Estimates, from a fitted model

# ML-estimated highest optical phonon frequency [THz]; ML-estimated bulk modulus [GPa]
Mn0.77Fe0.23CO3 (R-3c), 43.9, 110
SnClN, 19.9, 40
K₂Cu(MoO₄)₂, 28.9, 35
CaSb₁₂Ru₄, 7.34, 100
NaCdSb, 4.87, 31
Ge₂Mn₃Se₂, 8.55, 48
Mn2Ta3Sb5Rh4Pt3, 7.71, 160
MnCdCu₂GeTe₅, 7.14, 47
Tb2CuSi3O10, 32.7, 110
RbAg₀.₂₅Na₀.₇₅F₃, 14.8, 31
Hf₀.₂₂Zr₀.₇₈SiO₄ (I4₁/amd), 30.5, 230
ZrMnB₂N₄, 36.4, 200
SmAl₃B₄Se₁₂ (R32), 25.2, 36
C13Cd3LiN19S, 75.5, 20
Cs2Mg3Ag10Te3Se12, 8.60, 35
CaIr0.85Pt0.15O3 (Cmcm), 20.8, 170
Zn₇As₁₀, 8.00, 65
Rb2InAgCl6, 9.01, 29
MnBe₃Cl₈, 18.0, 18
B₂.₂₈Tm₁.₇₂Bi₃, 20.5, 71
TiCd₂S₄, 12.3, 56
As₂Pd₃Si, 10.5, 130
Ba₂Ag₀.₇₅Pd₀.₂₅Si₃, 12.9, 52
SiSb₄I₄Se₂O₄, 25.5, 19
Al₂CoSe₄, 11.9, 43
LaTeBr, 5.23, 44
Sn₀.₀₄Zr₀.₉₆SiO₄, 30.2, 230
Sr₃Cr₂(GeO₄)₃, 24.6, 130
Gd₂SiMn₂O₈ (Pbcn), 27.5, 150
F₂₃NbRb₆Ti₃, 21.2, 23
NaPb₂ClO₆ (Fm-3m), 28.1, 41
PrClS, 8.84, 66